Estimated by a model fitted to DFT

formula	theory	remark	work of separation W_sep [J/m²]
monoclinic Ir4Si5(001)/B1 HoAs(100)	ML-estimated r²SCAN+rVV10	-	1.84
hexagonal InN(0001)A/trigonal Hf2N2S(0001)	ML-estimated r²SCAN+rVV10	-	2.05
trigonal Ta2C(01-11)/cubic ZrMo2(110)	ML-estimated r²SCAN+rVV10	-	4.21
cubic YZn(100)/A15 W(100)	ML-estimated r²SCAN+rVV10	-	4.26
Pnma Nb2C(100) on P63/mcm Sc5Si3(0001)	ML-estimated r²SCAN+rVV10	-	3.47
P-3m1 SrZn2P2(0001) on Fm-3m LiF(100)	ML-estimated r²SCAN+rVV10	-	0.38
tetragonal WSi2(110)/hexagonal MoC(10-11)	ML-estimated r²SCAN+rVV10	-	4.29
Pm-3m LaCd(110) on P6/mmm YSi2(10-11)	ML-estimated r²SCAN+rVV10	-	2.05
cubic HfW2(110)/α-Ti3AlC2(0001)	ML-estimated r²SCAN+rVV10	-	4.54
NaCl-type PaN(100)/hexagonal Pt2Ge(10-11)	ML-estimated r²SCAN+rVV10	-	3.51
orthorhombic TiGe2(010)/hexagonal Cr2AlC(0001)	ML-estimated r²SCAN+rVV10	-	4.24
Pm-3m ErMg(111) on Pa-3 MgSe2(100)	ML-estimated r²SCAN+rVV10	this method failed a lab check: work of separation	3.43